These calculated values have been blurred a little, so none is exact.

Approximate HSE06 puts the binding energy (positive if they attract) (between neutral defects) for a N_P-O_P pair in zinc-blende indium phosphide (F-43m, no. 216) at 0.1 eV.
When the Bi0.5La0.5LuO3/BaSn0.5Zr0.5O3 heterojunction, coherently strained to (001)-oriented LaLuO3 (remark: this method failed a lab check: barrier for electrons) is treated with approximate dielectric-dependent hybrid+SOC, the electron barrier from the first layer into the second is about 1.18 eV.
The entry for AlN on (0001) GaN with P substitution for N at the interface (0.71×10¹⁴ per cm²) records the approximate r2SCAN shift of the band offsets (AlN less GaN) as -0.1 eV.
Property: segregation energy per defect; system: the Cu Σ11(113) GB with C segregated to interstitial site 1 in a 2× supercell; approximate r2SCAN value: about -0.80 eV.
The approximate PBE0 prediction for the transition level above valence band (+1/0) of Si on Al's site next to a vacancy of Al in θ-Al2O3 (C2/m) (remark: the host may rearrange around Si_Al–v_Al(+1); the host may rearrange around Si_Al–v_Al(0)) is 0.75 eV.
Applied to C on Si's site next to S on O's site in alpha-quartz SiO2 (P3221) (remark: C_Si–S_O can rearrange into a lower defect), approximate HSE06 gives the transition level above valence band (+1/0) as 2.35 eV.
With approximate HSE06, the partition energy (inside In0.5Al0.5As less inside In0.5Ga0.5As) for interstitial Cl at the In0.5Al0.5As/In0.5Ga0.5As(001) interface (1.44×10¹⁴ per cm²) is about -0.2 eV.
Density functional theory with approximate PBE0 puts the transition level above valence band (+1/0) for Ga on Sn's site next to Ta on Sn's site in rutile SnO2 (P42/mnm) at about 0.48 eV.
